Estimated by a model fitted to DFT

At the ML-r2SCAN+rVV10 level, P63/mmc Ho(0001) on Pmmn TaNi3(010) shows a work of separation per unit area of 4.33 J/m2.
At the ML-r2SCAN+rVV10 level, an InTe(100) [Fm-3m]/TiC(100) [Fm-3m] stack shows a work of separation per unit area of 0.72 J/m2.
According to ML-r2SCAN+rVV10, an OsP2(101) [Pnnm]/ZnAl2O4(100) [Fd-3m] stack has a work of separation per unit area of 2.33 J/m2.
According to ML-r2SCAN+rVV10, a Nb5Se4(110) [I4/m]/PaIr3(110) [Pm-3m] stack has a work of separation per unit area of 2.65 J/m2.
According to ML-r2SCAN+rVV10, a TaS3(10-1) [P21/m]/NiB(010) [Cmcm] stack has a work of separation per unit area of 0.68 J/m2.
At the ML-r2SCAN+rVV10 level, a PtSn(10-10) [P63/mmc]/Co2Al9(101) [P21/c] stack shows a work of separation per unit area of 2.32 J/m2.
At the ML-r2SCAN+rVV10 level, a SrZnF4(001) [I41/a]/CaO(100) [Fm-3m] stack shows a work of separation per unit area of 0.77 J/m2.
At the ML-r2SCAN+rVV10 level, a HgIn(11-20) [R-3m]/Li2PdO2(001) [Immm] stack (remark: this method failed a lab check: work of separation) shows a work of separation per unit area of 0.53 J/m2.
At the ML-r2SCAN+rVV10 level, a Cs(100) [Im-3m]/Sc2Si2O7(010) [C2/m] stack (remark: this method failed a lab check: work of separation) shows a work of separation per unit area of 0.49 J/m2.
At the ML-r2SCAN+rVV10 level, W(110) on V2O5(001) (shcherbinaite structure) (remark: this method failed a lab check: a work of adhesion's change between two substrates) shows an interface separation energy of 2.24 J/m2.
At the ML-r2SCAN+rVV10 level, a SiO2(001) [P41212]/InBO3(10-14) [R-3c] stack shows a work of separation per unit area of 1.85 J/m2.
At the ML-r2SCAN+rVV10 level, a Ti2AlC(0001) [P63/mmc]/LuTaO4(010) [P2/c] stack (remark: this method failed a lab check: work of separation) shows a work of separation per unit area of 2.06 J/m2.
At the ML-r2SCAN+rVV10 level, a Ru7B3(10-10) [P63mc]/FeBO3(10-14) [R-3c] stack (remark: this method failed a lab check: work of separation) shows a work of separation per unit area of 1.83 J/m2.
At the ML-r2SCAN+rVV10 level, a RbLuSe2(0001) [R-3m]/BaAu2P4(001) [Fddd] stack shows a work of separation per unit area of 0.43 J/m2.
According to ML-r2SCAN+rVV10, a NiSi(001) [Pnma]/NbB2(10-11) [P6/mmm] stack has a work of separation per unit area of 2.72 J/m2.
At the ML-r2SCAN+rVV10 level, a Ti2N(110) [P42/mnm]/TaSb2(10-1) [C2/m] stack shows a work of separation per unit area of 2.96 J/m2.
According to ML-r2SCAN+rVV10, a Ni(110) [Fm-3m]/Co2FeAl(111) [Fm-3m] stack has a work of separation per unit area of 5.03 J/m2.
At the ML-r2SCAN+rVV10 level, a C(0001) [P63/mmc]/NiAs(10-10) [P63/mmc] stack shows a work of separation per unit area of 0.34 J/m2.
According to ML-r2SCAN+rVV10, a LaCuO3(11-20) [R-3c]/Cs2Se3(010) [Cmc21] stack (remark: this method failed a lab check: work of separation) has a work of separation per unit area of 0.51 J/m2.
According to ML-r2SCAN+rVV10, a WC(10-10) [P-6m2]/ZnCl2(010) [Pna21] stack (remark: this method failed a lab check: work of separation) has a work of separation per unit area of 0.59 J/m2.
According to ML-r2SCAN+rVV10, a NiB(110) [Cmcm]/CoB(210) [Pnma] stack has a work of separation per unit area of 3.6 J/m2.
According to ML-r2SCAN+rVV10, a FeSi(110) [P213]/NbFeSb(110) [F-43m] stack has a work of separation per unit area of 4.11 J/m2.
According to ML-r2SCAN+rVV10, a NdCd(110) [Pm-3m]/Al2O3(01-12) [R-3c] stack (remark: this method failed a lab check: work of separation) has a work of separation per unit area of 1.42 J/m2.
At the ML-r2SCAN+rVV10 level, a Ca4P2O(001) [I4/mmm]/GdNbO4(110) [C2/c] stack shows a work of separation per unit area of 1.28 J/m2.